Estimated by a model fitted to DFT

At the surrogate r²SCAN+rVV10 level, Pd2Ge(10-10) (P-62m) grown on NbRu(111) (P4/mmm) shows an ideal work of separation (W_sep) of 3.87 J m-2.
According to surrogate r²SCAN+rVV10, 4H SiC(0001)B on P63/m Ba4Ta2O9(0001) has an ideal work of separation (W_sep) of 1.01 J m-2.
According to surrogate r²SCAN+rVV10, CoAl(110) on top of calcium hexaboride-structured LaB6(111) (remark: this method has passed no lab check, and failed one on pairs that react) has a separation work of 2.19 J m-2.
At the surrogate r²SCAN+rVV10 level, HfTe2(0001) (P-3m1) grown on ZrSi2(001) (Cmcm) shows an ideal work of separation (W_sep) of 0.61 J m-2.
At the surrogate r²SCAN+rVV10 level, I4/mcm Hf2Ge(112) on Pmmn Ag3Sn(100) shows an ideal work of separation (W_sep) of 2.62 J m-2.
According to surrogate r²SCAN+rVV10, NbAs(001) (I4_1md) grown on GdNbO4(110) (C2/c) (remark: this method failed a lab check: work of separation) has an ideal work of separation (W_sep) of 1.83 J m-2.
According to surrogate r²SCAN+rVV10, 4H SiC(11-20) on P21/c TaON(100) has an ideal work of separation (W_sep) of 3.72 J m-2.
At the surrogate r²SCAN+rVV10 level, Fm-3m GdSb(100) on P63/mmc TiSe(10-10) shows an ideal work of separation (W_sep) of 1.24 J m-2.
According to surrogate r²SCAN+rVV10, NiSb2(010) (Pnnm) grown on Ti4O5(101) (I4/m) has an ideal work of separation (W_sep) of 2.45 J m-2.
According to surrogate r²SCAN+rVV10, Fe3Si(100) (Fm-3m) grown on SrS2(001) (I4/mcm) (remark: this method failed a lab check: work of separation) has an ideal work of separation (W_sep) of 2.72 J m-2.
At the surrogate r²SCAN+rVV10 level, PaAs(100) (Fm-3m) grown on TaSi2(0001) (P6_422) shows an ideal work of separation (W_sep) of 2.97 J m-2.
According to surrogate r²SCAN+rVV10, WSi2(001) (I4/mmm) grown on RhSi(100) (P2_13) has an ideal work of separation (W_sep) of 3.41 J m-2.